Estimates for ideal, clean interfaces

Task: estimate the ML-predicted r2SCAN+rVV10 result for a cubic Au(110)/cubic BaNbO3(110) stack.
Answer: work of separation 1.6 J/m²

Q: What does ML-predicted r2SCAN+rVV10 give for Bi(0001) on RuO2(101) (rutile structure) (remark: this method has passed no lab check, and failed one on pairs that react)?
A: The work of separation is 0.8 J/m².

Task: estimate the ML-predicted r2SCAN+rVV10 result for the AgMg(110)–rock salt-structured ZrN(001) interface (remark: this method has passed no lab check, and failed one on pairs that react).
Answer: work of separation 1.5 J/m²

Q: What does ML-predicted r2SCAN+rVV10 give for P63mc ZnO(11-20) on P3121 BaZnO2(0001)?
A: The work of separation is 1.3 J/m².